{"formula": "glassy W0.38P0.49O0.13 (2.552 g/cc)", "xc": "ML-r2SCAN", "remark": "a learned potential made the glass", "ε(0)": 18.1}
{"formula": "TaVSb2P2", "sg": "P2/m, monoclinic", "case": "(102) slab", "xc": "ML-r2SCAN", "work function [eV]": 4.75}
{"formula": "trigonal CaMg2Bi2(0001) with a hexagonal Co(0001) overlayer", "xc": "ML-r2SCAN+rVV10 with HSE06 band edges", "remark": "this method failed a lab check", "φ_Bn [eV]": 0.36}
{"formula": "F-43m Li2AgSb(110) on P63/mmc MoTe2(0001), fit 2", "xc": "ML-r2SCAN+rVV10 with HSE06 band edges", "valence band offset of the film with respect to the substrate [eV]": 1.35}
{"formula": "Mg2Ti3Se8", "sg": "P213, cubic", "case": "Mg-site Ru (RuMg)", "xc": "an ML model of the study of a defect (r2SCAN+rVV10, against HSE06's band edges)", "remark": "further charges may be stable", "formation energy of the defect with the Fermi level at mid-gap, under growth conditions that favour it [eV]": 0.72}
{"formula": "Cs3La2AuS4", "sg": "P21/m, monoclinic", "xc": "ML-r2SCAN", "electronic dielectric permittivity ε_el (r2SCAN meta-GGA)": 5.24}
{"formula": "glassy Ge0.16Sb0.16Te0.27Se0.41", "xc": "ML-r2SCAN", "remark": "a learned potential made the glass", "ε(0)": 18.8}
{"formula": "MnAuAl", "sg": "P3m1, trigonal", "case": "(10-10) slab", "xc": "ML-r2SCAN", "surface energy [J/m^2]": 1.34}
{"formula": "Ca6N3HI2", "sg": "P-3m1, trigonal", "case": "temperature: 300", "xc": "ML-r2SCAN", "Tr(κ_L)/3 of the isotopically pure material at 300 K (BTE, r2SCAN functional) [W/(m K)]": 3.9}
{"formula": "Ag6IrPt2", "sg": "Fm-3m", "case": "(111) surface", "xc": "ML-RPBE", "RPBE adsorption energy of H [eV]": -0.36}
{"formula": "MoW–amorphous Al2O3 interface", "xc": "ML-r2SCAN", "remark": "a learned potential made the glass; this method failed a lab check", "effective work function [eV]": 4.00}
{"formula": "RbAl2Cu4AgCl8", "sg": "P-1", "xc": "ML-r2SCAN+rVV10", "effective hole mass [mₑ]": 4.7}